Estimates for ideal, clean interfaces

| compound | theory | remark | work of separation [J/m²] |
|---|---|---|---|
| RuB2(100)/Pd5B2(100) junction | ML-predicted r2SCAN+rVV10 | - | 3.4 |
| Fm-3m Au(100) on P6/mmm ThIr5(0001) | ML-predicted r2SCAN+rVV10 | - | 3.4 |
| Au(100)/Ag(100) junction | ML-predicted r2SCAN+rVV10 | - | 2.8 |
| Pm-3m SrTl(100) on Pnma FeB(110) | ML-predicted r2SCAN+rVV10 | - | 1.8 |
| GeO2(0001) (quartz structure)/Zn(0001) interface | ML-predicted r2SCAN+rVV10 | this method failed a lab check: a work of adhesion's change between two substrates | 0.3 |
| Ru4Si3(001)/LaRh(010) junction | ML-predicted r2SCAN+rVV10 | - | 3.1 |
| AgLaOS(001)/KrF2(112) junction | ML-predicted r2SCAN+rVV10 | - | 1.1 |
| P4/mbm Nb3Si2(100) on I4/m Ta4N5(001) | ML-predicted r2SCAN+rVV10 | - | 3.3 |
| ZrPtGe(001)/CaMg2Sb2(0001) junction | ML-predicted r2SCAN+rVV10 | this method failed a lab check: work of separation | 1.8 |
| Ca(111)/K2SnCl6(110) junction | ML-predicted r2SCAN+rVV10 | this method failed a lab check: work of separation | 2.2 |
| Al(110)/RbLuSe2(11-20) junction | ML-predicted r2SCAN+rVV10 | this method failed a lab check: work of separation | 0.6 |
| I4/mmm Ba2SnO4(001) on Fm-3m Li2S(111) | ML-predicted r2SCAN+rVV10 | - | 0.7 |
| Cu3VSe4(100)/ZnSb(100) junction | ML-predicted r2SCAN+rVV10 | - | 0.6 |
| CoPt(100)/BaMgF4(010) junction | ML-predicted r2SCAN+rVV10 | this method failed a lab check: work of separation | 0.5 |
| LaCd(100)/ScS(100) junction | ML-predicted r2SCAN+rVV10 | - | 1.1 |
| F-43m NbRuSb(100) on R-3m KNdS2(10-14) | ML-predicted r2SCAN+rVV10 | - | 1.2 |